Estimates for ideal, clean interfaces

tetragonal SnO2 (100) on top of rocksaline MgMoN2 (10-10) / surrogate r²SCAN+rVV10 / interface separation energy: 1.57 J m⁻²
CsCl-type ThTe (111) on top of cubic ScAs (100) / surrogate r²SCAN+rVV10 / interface separation energy: 1.48 J m⁻²
hexagonal AlB2 (0001) on top of orthorhombic LaInO3 (110) / surrogate r²SCAN+rVV10 (remark: this method failed a lab check: work of separation) / interface separation energy: 1.53 J m⁻²
P63mc Ru7B3(10-10) on Pm-3m YAg(100) / surrogate r²SCAN+rVV10 / interface separation energy: 4.62 J m⁻²
orthorhombic TlF3 (101) on top of rhombohedral RbTmO2 (10-14) / surrogate r²SCAN+rVV10 / interface separation energy: 1.51 J m⁻²
C15 NdPt2 (100) on top of trigonal SnSe2 (0001) / surrogate r²SCAN+rVV10 (remark: this method failed a lab check: work of separation) / interface separation energy: 1.97 J m⁻²
monoclinic NbTe2 (20-1) on top of rhombohedral KHoS2 (10-14) / surrogate r²SCAN+rVV10 (remark: this method failed a lab check: work of separation) / interface separation energy: 0.34 J m⁻²
interface between Cu (001) and NaCl (110) / surrogate r²SCAN+rVV10 (remark: this method failed a lab check: a work of adhesion's change between two substrates) / work of interfacial separation per unit area: 0.59 J m⁻²